# Properties predicted by machine learning for real and hypothetical materials (not calculations)

According to ML-r2SCAN with HSE06's shift, amorphous tellurium tantalum oxynitride (Ta/(Te+Ta) = 0.25, N/(N+O) = 0.24) (remark: a learned potential made the glass; this method failed a lab check) has an estimated Tauc gap of 3.1 eV.
At the ML-r2SCAN+rVV10 with HSE06 band edges level, the 1L BiOBr/HfN(100) interface (remark: this method failed a lab check) shows an electron barrier height of -0.9 eV.
At the ML-r2SCAN+rVV10 level, NiB(010) [Cmcm]/GaAs(110) [F-43m] (remark: this method failed a lab check) shows a W_sep of 1.2 J/m^2.
At the ML-HSE06 on a learned potential's paths level, Ga migration by the interstitial mechanism in Ga2S9 [Aea2] (charge: 3, path: the easiest) shows an activation barrier for hopping of 0.7 eV.
According to ML-r2SCAN+U, BCaUCl8 [I-4] (temp. 300 K) has a κL (isotopically pure) of 0.5 W m⁻¹ K⁻¹.
According to ML-r2SCAN meta-GGA, a dilute Fe solute in 3C-metallic silver has a solution energy relative to the elemental solute of 1.2 eV.
According to ML-r2SCAN meta-GGA, RaAl2S7B2 [R32] has a hole effective mass of 4 mₑ.
According to ML-r2SCAN meta-GGA, crystalline Ru3Zr on amorphous HfO2 with 4.5 O/nm² between them (remark: a learned potential made the glass) has an unrelaxed work of separation of 3.6 J/m^2.
At the ML-r2SCAN+rVV10 level, the (01-2) surface plane of In16O19F5 [P1] shows a γ_surf of 0.8 J/m^2.
According to ML-r2SCAN meta-GGA, AgMg15Si16O48 [Cmm2] has an electron band mass of 6 mₑ.
According to an ML model of the study of a defect (r2SCAN, against HSE06's band edges), Cl on S's site in CuSCN [P63mc] (remark: further charges may be stable) has a formation energy of the defect with the Fermi level at mid-gap, under growth conditions that favour it of 0.9 eV.
At the ML-HSE06 + SOC level, AlAs0.625Sb0.375/In0.5625Ga0.4375As0.9375Sb0.0625 on GaAs(001) (remark: this method failed a lab check) shows a VBO (AlAs0.625Sb0.375 relative to In0.5625Ga0.4375As0.9375Sb0.0625) of -0.2 eV.